Estimates, from a fitted model

# ML-estimated highest zone-centre phonon frequency [cm⁻¹]; ML-estimated formation enthalpy [eV/atom]; ML-estimated bulk modulus K [GPa]; ML-estimated volume per atom [Å^3]
HoPS3: 520 -1.33 49 21.7
Mn3Si2S6 (P-31c, No. 163): 590 -0.93 42 19.85
Fe0.7Ti2.3O4: 650 -2.86 180 10.65
La4LuPO10: 890 -3.69 130 15.03
CS: 1500 0.37 4.1 24.1
double perovskite La2MnMgO6: 690 -3.19 150 11.75
SrSm2PtO5: 670 -2.96 150 14.09
Sr3Sc2Co6As8: 290 -0.77 76 18.72
LiPdGaCl6: 430 -1.28 18 23.9
Mg2.38Fe0.62O4: 690 -2.53 150 9.85
BrClF12 (Pa-3, No. 205): 980 -0.95 10 14.43
K2Si2Pt: 630 -0.39 35 26.9
CuTe4Au: 170 -0.09 43 26.3
SrSc(CN2)2: 2000 -0.94 76 13.81
Lu2Ga4O9: 780 -2.84 180 11.30
Li2SiS6Te: 560 -0.75 27 21.7